Rough figures, taken from calculations and perturbed at random

According to approximate HSE06, an extra F atom between lattice sites paired with Sb at a site normally held by Si at nearest-neighbour distance in silicon has a binding energy (positive if they attract) (Sb_Si(+1) + F_i(-1) → Sb_Si–F_i(0)) of 0.79 eV.
At the approximate HSE06 level, one H atom in an interstitial position with F on the O sublattice as its nearest neighbour in θ-Al2O3 shows a transition level below conduction band (0/-2) of 0.35 eV.
At the approximate HSE06 level, the Cd_Ga-Mg_Ga complex in wurtzite GaN shows a 0/-1 level relative to the VBM of 0.06 eV.
At the approximate HSE06 level, the nearest-neighbour pair of substitutional La on the Zr site and Hf occupying one Zr site in monoclinic ZrO2 shows a defect-pair binding energy for Hf_Zr(0) + La_Zr(0) → Hf_Zr–La_Zr(0) of 0.05 eV.